Approximate values from a learned model for possibly hypothetical materials (not simulated directly)

With ML-HSE06 hybrid DFT, we obtain for the Cl(O) defect in alpha-W₂HfO₈ (remark: further charges may be stable) an ε(+1/0) − Ev of 3.87 eV.
Calculations on the Sc(Zn) defect in SnZn₄Hg₄Mg₇S₁₆ (space group I4̄, no. 82) with ML-DD-RSH-CAM (remark: further charges may be stable) yield an ε(+1/0) − Ev of 1.86 eV.
Calculations on the Se(Mg) defect in Zn₃MgSe₄ (space group Pmn2₁, no. 31) with ML-HSE06 hybrid DFT (remark: further charges may be stable) yield an ε(+1/0) − Ev of 0.61 eV.
With ML-HSE06 hybrid DFT, we obtain for F on S's site in Cu2CdSiSeS3 (space group Cm) (remark: further charges may be stable) an ε(+1/0) − Ev of 1.93 eV.